Estimated by a model fitted to DFT

Within ML-estimated r2SCAN+rVV10, P63/mcm Hf5Ge3(0001) on Pm-3m TlCl(110) (remark: this method failed a lab check: work of separation) is found to have a W$_{sep}$ of 1.4 J m-2.
Within ML-estimated r2SCAN+rVV10, P63/mmc NiSb(10-10) on I4/mcm Mo5Si3(100) is found to have a W$_{sep}$ of 2.6 J m-2.
Cmcm Nb2B3(010) on Fm-3m HfN(100) was studied in ML-estimated r2SCAN+rVV10, where its W$_{sep}$ equals 5.2 J m-2.
Within ML-estimated r2SCAN+rVV10, a P2$_1$/m Ta$_2$Se$_3$(10$\bar{1}$)/Pmmn TaNi$_3$(100) stack is found to have a W$_{sep}$ of 1.7 J m-2.
P-3m1 SrMg2N2(10-11) on Fd-3m C(100) was studied in ML-estimated r2SCAN+rVV10, where its W$_{sep}$ equals 1.2 J m-2.
a Fd$\bar{3}$m CoAl$_2$O$_4$(111)/P6$_3$/mmc K$_3$As(0001) stack was studied in ML-estimated r2SCAN+rVV10, where its W$_{sep}$ equals 1.6 J m-2.
a F$\bar{4}$3m CdS(100)/P6$_3$/mmc LaSeF(10$\bar{1}$0) stack was studied in ML-estimated r2SCAN+rVV10, where its W$_{sep}$ equals 0.8 J m-2.
Within ML-estimated r2SCAN+rVV10, a Cmcm SrSn(010)/P4/nmm TaMoN(001) stack is found to have a W$_{sep}$ of 1 J m-2.
an I4/mmm Gd$_2$BiO$_2$(101)/P6$_3$/mmc Tm(10$\bar{1}$0) stack was studied in ML-estimated r2SCAN+rVV10, where its W$_{sep}$ equals 2.5 J m-2.
R-3m Pt3Te4(0001) on P4/nmm PaAs2(001) was studied in ML-estimated r2SCAN+rVV10, where its W$_{sep}$ equals 0.7 J m-2.
P-3m1 Ba3MgNb2O9(0001) on Cmcm CsCuO(110) was studied in ML-estimated r2SCAN+rVV10, where its W$_{sep}$ equals 1 J m-2.
Within ML-estimated r2SCAN+rVV10, an Immm V$_3$B$_4$(001)/Pnnm OsAs$_2$(010) stack (remark: this method failed a lab check: work of separation) is found to have a W$_{sep}$ of 3.2 J m-2.